Properties predicted by machine learning for real and hypothetical materials (not calculations)

Q: What does an ML model of a dielectric-dependent hybrid + SOC give for the β-Ga1.5Al0.5O3/β-In0.5Al1.5O3 interface, strained to β-Al0.75Ga1.25O3 (−201) (remark: this method failed a lab check)?
A: The Ec(β-Al1.5In0.5O3) - Ec(β-Al0.5Ga1.5O3) is 0.58 eV.

Task: estimate the ML model of a dielectric-dependent hybrid + SOC result for the CaSnO3/PbSnO3 interface, strained to SrTiO3 (001) (remark: this method failed a lab check).
Answer: Ec(PbSnO3) - Ec(CaSnO3) -0.66 eV

Q: What does an ML model of a dielectric-dependent hybrid + SOC give for the β-Al0.25In0.5Ga1.25O3/β-In0.5Al1.5O3 interface, strained to β-Al0.25In0.5Ga1.25O3 (−201) (remark: this method failed a lab check)?
A: The Ec(β-Al1.5In0.5O3) - Ec(β-Al0.25In0.5Ga1.25O3) is 0.92 eV.

Q: What does an ML model of a dielectric-dependent hybrid + SOC give for the La0.5Bi0.5Al0.5Sc0.5O3/Sr0.5Ca0.5Sn0.25Ti0.75O3 interface, strained to SrTiO3 (001) (remark: this method failed a lab check)?
A: The Ec(Sr0.5Ca0.5Sn0.25Ti0.75O3) - Ec(La0.5Bi0.5Al0.5Sc0.5O3) is -0.68 eV.